Machine-learning estimates, not calculations

compound & theory & remark & work of separation (WoS) [J/m^2] \\
\hline
Pnnm FeSe2(001) on I4/mmm RbAgO(110) & ML-estimated r2SCAN+rVV10 & - & 0.5 \\
R-3m HgIn(01-12) on Pm-3n Nb3Au(100) & ML-estimated r2SCAN+rVV10 & - & 2.5 \\
pyrite-type PdSb$_2$ (111)/orthorhombic KO (111) interface & ML-estimated r2SCAN+rVV10 & this method failed a lab check: work of separation & 0.6 \\
I4/mmm Ca4Sb2O(001) on Fm-3m LiCl(100) & ML-estimated r2SCAN+rVV10 & - & 0.3 \\